Estimates for ideal, clean interfaces

a film of Ru (101̄1) on hexagonal GaN (101̄0) was studied in ML-estimated r2SCAN+rVV10 (remark: this method failed a lab check: work of separation), where its work of separation W_sep equals 2.68 J m⁻². a film of Pd₂₀Te₇ (112̄0) on Ta₅Si₃ (211) was studied in ML-estimated r2SCAN+rVV10, where its work of separation W_sep equals 3.82 J m⁻².